Surrogate-model predictions

Task: estimate the surrogate r²SCAN+rVV10 result for a cubic NiAl (110)/anti-ThCr2Si2-type La₂BiO₂ (101) junction.
Answer: work of separation 1.57 J/m²